At the ML-RPBE level, the (210) BaIrSb surface [P2₁3, No. 198] shows an energy of hydrogen adsorption with the revised Perdew–Burke–Ernzerhof (RPBE) functional of -0.5 eV. According to ML-RPBE, the (101̄1) Ba₃Pt₂ surface [R3̄, No. 148] has an energy of oxygen adsorption with the revised Perdew–Burke–Ernzerhof (RPBE) functional of -1.5 eV. According to ML-RPBE, the (100) surface of VAu7O16 [Immm] has a CO adsorption energy (RPBE) of -0.7 eV. At the ML-RPBE level, the (0001) Mn₃Ag₅Si₂ surface [R3̄m, No. 166] shows an energy of oxygen adsorption with the revised Perdew–Burke–Ernzerhof (RPBE) functional of 1.6 eV. According to ML-DFT (r2SCAN), the (0001) O₂RhZn surface [R3m, No. 160] has an energy of adsorption of CO (r²SCAN meta-GGA) of -1.7 eV. According to an ML model of the study of adsorption in HSE06+D4 (starting from r²SCAN's structures), the (010) Ac₂Ni₂Pt surface [Cmmm, No. 65] has an energy of adsorption of sulfur from D4-corrected HSE06 of -2.8 eV. According to ML-RPBE, the (001) Co₅Al₆ surface [Immm, No. 71] has an energy of hydrogen adsorption with the revised Perdew–Burke–Ernzerhof (RPBE) functional of -0.5 eV. At the ML model of the study of adsorption in HSE06 (starting from r²SCAN's structures) level, the (101̄0) ZnAl surface [P6̄m2, No. 187] shows a NH₃ adsorption energy (HSE06) of -0.6 eV. According to an ML model of the study of adsorption in HSE06+D4 (starting from r²SCAN's structures), the (100) surface of Cs2K2MoO4 [Ama2] has an energy of adsorption of sulfur from D4-corrected HSE06 of -1.7 eV. At the ML model of the study of adsorption in HSE06+D4 (starting from r²SCAN's structures) level, the (011) La₂Sc₃Ga₄ surface [P2₁/c, No. 14] shows an energy of adsorption of oxygen from D4-corrected HSE06 of -3.2 eV. At the ML-RPBE level, the (101̄0) Ag₃PtRhAu₃ surface [P6₃/mmc, No. 194] shows an energy of hydrogen adsorption with the revised Perdew–Burke–Ernzerhof (RPBE) functional of -0.2 eV. At the ML-DFT (r2SCAN) level, the (101) surface of Mg3Nb2Si3 [P4/nmm] shows a N adsorption energy (r2SCAN) of -1.6 eV. According to ML-RPBE, the (101̄) Mg₂Al surface [Fddd, No. 70] has an energy of carbon adsorption with the revised Perdew–Burke–Ernzerhof (RPBE) functional of 2.8 eV. According to ML-RPBE, the (101̄) Ti₂Mo₃Si₄ surface [P2₁/c, No. 14] has an energy of sulfur adsorption with the revised Perdew–Burke–Ernzerhof (RPBE) functional of -2.1 eV. At the ML-RPBE level, the (101̄) BaMg(O₂)₂ surface [C2, No. 5] shows a CO adsorption energy (RPBE) of -0.6 eV. At the ML-BEEF-vdW, on RPBE's structures level, the (11-20) surface of Y4AgSi3As2 [R-3m] shows a BEEF-vdW nitrogen adsorption energy E_ads of -1.0 eV.